InWO4Cl (P-1) was studied in ML-HSE06, where its refractive index equals 1.8.

Within ML-r²SCAN+U and HSE06, Cr2CuSrBa2F14 (No. 15) is found to have a refractive index of 1.54.

Within ML-r2SCAN, LiFeF5 (No. 2) is found to have a refractive index of 1.67.

SrPbGaTaO6 (R3) was studied in ML-HSE06, where its refractive index equals 2.2.

CaSeO4 (No. 14) was studied in ML-HSE06, where its refractive index equals 1.7.

Gd2YB3SeO8 (P4/n) was studied in ML-HSE06, where its refractive index equals 2.0.

Within ML-HSE06, ZrMn2O6 (No. 136) is found to have a refractive index of 2.6.

LiMgN (F-43m) was studied in ML-HSE06, where its refractive index equals 2.1.